Estimates for ideal, clean interfaces

We ran ML-r2SCAN+rVV10 on the BaSiN2(010)/Th3Sb4(110) interface and found that its work of separation is 0.52 J/m². When the interface between rhodium(111) and dimolybdenum boride (101) (CuAl2 type) is calculated with ML-r2SCAN+rVV10 (remark: this method has passed no lab check, and failed one on pairs that react), the work of separation is 5.14 J/m². When P63/mmc Hf(10-11) on Pnma SrNbO3(010) is calculated with ML-r2SCAN+rVV10, the work of separation is 2.97 J/m². When the TiGa3(101)/rubidium bromide (100) interface is calculated with ML-r2SCAN+rVV10 (remark: this method failed a lab check: work of separation), the work of separation is 0.37 J/m². We ran ML-r2SCAN+rVV10 on the interface between yttrium(0001) and ruthenium monosilicide (110) (caesium chloride type) (remark: this method has passed no lab check, and failed one on pairs that react) and found that its work of separation is 3.12 J/m². When Pnma NaMgF3(010) on P21/m ZrS3(001) is calculated with ML-r2SCAN+rVV10, the work of separation is 0.26 J/m². We ran ML-r2SCAN+rVV10 on the niobium triselenide (001)/sodium fluoride (100) interface (remark: this method failed a lab check: work of separation) and found that its work of separation is 0.26 J/m². When the Pt3Ge2(001)/Cr5B3(112) interface is calculated with ML-r2SCAN+rVV10, the work of separation is 3.32 J/m².